Machine-learning estimates, not calculations

According to ML-estimated r2SCAN+rVV10, TmTl(110) grown on YNiSb(110) (remark: this method failed a lab check: work of separation) has a work of interfacial separation of 2 J/m2. According to ML-estimated r2SCAN+rVV10, Ag2SeO4(011) grown on cubic CuI(110) has a work of interfacial separation of 0.6 J/m2. According to ML-estimated r2SCAN+rVV10, PdGa(110) grown on Ni3Sn4(001) has a work of interfacial separation of 2.1 J/m2. At the ML-estimated r2SCAN+rVV10 level, CoAl(110) bonded to C-ended W2C(110) (ζ-Fe2N structure) (remark: this method has passed no lab check, and failed one on pairs that react) shows a work of separation (WoS) of 3.2 J/m2. At the ML-estimated r2SCAN+rVV10 level, Au(001) bonded to Sc-ended ScB2(0001) (aluminium diboride structure) (remark: this method has passed no lab check, and failed one on pairs that react) shows a work of separation (WoS) of 3.9 J/m2. At the ML-estimated r2SCAN+rVV10 level, Mn2Au(110) grown on Nb4N5(100) shows a work of interfacial separation of 2.2 J/m2. At the ML-estimated r2SCAN+rVV10 level, ScAl3(110) grown on FePd(001) shows a work of interfacial separation of 3.9 J/m2. According to ML-estimated r2SCAN+rVV10, YPd3(110) grown on SrGd2O4(001) (remark: this method failed a lab check: work of separation) has a work of interfacial separation of 1.4 J/m2. According to ML-estimated r2SCAN+rVV10, Mo(110) grown on Ba2ZnAs2(010) (remark: this method failed a lab check: work of separation) has a work of interfacial separation of 1.5 J/m2. According to ML-estimated r2SCAN+rVV10, Be(0001) grown on TiO2(110) (P42/mnm) (remark: this method failed a lab check: work of separation) has a work of interfacial separation of 1.3 J/m2. At the ML-estimated r2SCAN+rVV10 level, cubic GeTe(111) grown on GdVO4(100) shows a work of interfacial separation of 0.4 J/m2. At the ML-estimated r2SCAN+rVV10 level, Sr2NI(10-14) grown on BaSb2O6(11-20) shows a work of interfacial separation of 0.8 J/m2. At the ML-estimated r2SCAN+rVV10 level, Pm-3m ZrIr3(100) on Cmcm Sr3Sn2O7(100) (remark: this method failed a lab check: work of separation) shows a work of interfacial separation of 2.3 J/m2. According to ML-estimated r2SCAN+rVV10, PtSe2(0001) grown on CaMg2As2(0001) (remark: this method failed a lab check: work of separation) has a work of interfacial separation of 0.5 J/m2. According to ML-estimated r2SCAN+rVV10, Fm-3m Ir(111) on Cmmm Ta5B6(010) has a work of interfacial separation of 6.5 J/m2. At the ML-estimated r2SCAN+rVV10 level, Zn(0001) bonded to TiSi2(001) (C54 structure) (remark: this method has passed no lab check, and failed one on pairs that react) shows a work of separation (WoS) of 1.9 J/m2.